Estimates, from a fitted model

Columns: ML-estimated hardness [GPa]; ML-estimated mean atomic volume [Å³/atom]
ZrTaCu (Im3̄m, no. 229) 5.7 17.68
CeSn₀.₁₆W₂Si₁.₈₄N 10.2 15.88
Pb0.87Ag0.0451Au0.0009Pt1.084 3.17 20.5
Fe₅GeB₂ (I4/mcm, no. 140) 11.1 10.23
KGeClO₆ (P312, no. 149) 2.02 14.00
RbAs2Pd 2.46 28.3
Al₄GeC₄ 9.7 11.73
Al₂.₈₁₁₄Fe₀.₀₂₂Ni₂.₀₄₉₅C₀.₁₁₇₁ 12.4 13.16